Rough figures, taken from calculations and perturbed at random

When a single Zn vacancy directly beside a single Al atom replacing Zn in wurtzite ZnO (space group P63mc) is calculated with approximate HSE06, the binding energy evaluated at mid-gap is 1.3 eV.
When a nearest-neighbor pair of a missing Al atom and Sc in place of one Al atom in wurtzite AlN is calculated with approximate HSE06 (remark: Sc_Al–v_Al can rearrange into a lower defect), the ε(0/-1) referenced to the valence band edge is 1.75 eV.
When the first-neighbour pair formed by the N-on-O substitution and a vacant Y site in cubic Y2O3 (space group Ia-3) is calculated with approximate HSE06, the binding energy of the complex formed via N_O(0) + v_Y(-3) → N_O–v_Y(-3) is -0.19 eV.
When one S atom in place of a host N atom and Be on the Ga sublattice on neighbouring sites in hexagonal GaN is calculated with approximate HSE06, the binding energy (positive if they attract) (between neutral defects) is 3.93 eV.
When the F_O-Hf_Zr pair in monoclinic ZrO2 is calculated with approximate HSE06, the complex binding energy for total charge +1 is -0.15 eV.
When the Zr interstitial in charge state +2 in fluorite CaF2 (unpaired electrons: 2) is calculated with approximate r2SCAN (remark: r2SCAN's barrier changed by -0.58 eV from the smaller supercell to the larger, so it may not be converged in the cell's size; The lowest form's or the saddle's largest moves, in the smaller cell and then in HSE06, add up to over 0.8 Å, so HSE06's value is less sure), the hopping barrier for long-range diffusion (in all three dimensions) is 3.16 eV.
We ran approximate r2SCAN on Co_Ta bound to a nearest-neighbour Ta vacancy in Ta (bcc) and found that its activation energy for migration (in all three dimensions) is 1.92 eV.
When the V_Si-O_i pair in zinc-blende SiGe (space group F-43m) (an ordered alloy) is calculated with approximate HSE06 (remark: v_Si–O_i(-2) can rearrange into a lower defect), the stabilization energy of the pair in v_Si(-2) + O_i(0) → v_Si–O_i(-2) is 1.19 eV.